Machine-learning estimates, not calculations

Compound & Functional & Remark & Interfacial work of separation [J/m2] \\
\hline
P4/mmm K2PtCl4(111) on Fm-3m Rb2S(110) & estimated r2SCAN+rVV10 & - & 0.42 \\
CuAu(101)/Ti-terminated CaTiO$_{3}$(010) interface & estimated r2SCAN+rVV10 & this method failed a lab check: a work of adhesion's change between two substrates & 0.92 \\
cubic PbTe(110) with a hexagonal La(0001) overlayer & estimated r2SCAN+rVV10 & this method failed a lab check: work of separation & 1.6 \\
rhombohedral KErTe$_{2}$(0001) with a fcc Al(110) overlayer & estimated r2SCAN+rVV10 & this method failed a lab check: work of separation & 0.24 \\